ML estimates for real and hypothetical materials.

Au1 Ge2 O48 Si21 (C2)
functional: ML-r2SCAN meta-GGA
hole mass: 17.0 m_e

K2HAl3F12 (R-3m)
functional: ML-r2SCAN meta-GGA
hole mass: 15.8 m_e

KTl3Zn2B4O10 (P-1)
functional: ML-r2SCAN meta-GGA
hole mass: 4.2 m_e

Br1 Ca6 Ge2 I5 Pa1 (P-1)
functional: ML-r2SCAN+rVV10
hole mass: 8.6 m_e

Ga1 Ge1 I3 Zn2 (Pmm2)
functional: ML-r2SCAN+rVV10
hole mass: 0.292 m_e

K1 Sm1 Te2 (R-3m)
functional: ML-r2SCAN+rVV10
hole mass: 0.54 m_e

Al1 F6 Tl1 (Fm-3m)
functional: ML-r2SCAN meta-GGA
hole mass: 2.88 m_e

Bi1 Br6 Ca1 Rb1 (P312)
functional: ML-r2SCAN+rVV10
hole mass: 10.5 m_e